These calculated values have been blurred a little, so none is exact

HfO2 (Pca21), Sr on Hf's site next to Ta on Hf's site by approximate HSE06 (remark: the host may rearrange around Sr_Hf–Ta_Hf(+2); the host may rearrange around Sr_Hf(+2)) => complex binding energy with E_F at the host's own trapped hole's level -0.12 eV